Estimated by a model fitted to DFT

formula	theory	remark	result
Pt(111)/ZrO$_2$(101) (tetragonal zirconia structure)	ML-predicted r²SCAN+rVV10	this method failed a lab check: a work of adhesion's change between two substrates	work of separation (WoS) 1.3 J/m²
P-3m1 SiTe2(0001) on R-3m YOF(0001)	ML-predicted r²SCAN+rVV10	this method failed a lab check: work of separation	work of interfacial separation 0.3 J/m²
Ba$_2$ZnO$_3$(010) [C2/c] on top of BaZrO$_3$(110) [Pm$\bar{3}$m]	ML-predicted r²SCAN+rVV10	-	work of interfacial separation 1.1 J/m²
TmTl(111) [Pm$\bar{3}$m] on top of MoB$_2$(10$\bar{1}$4) [R$\bar{3}$m]	ML-predicted r²SCAN+rVV10	-	work of interfacial separation 2.6 J/m²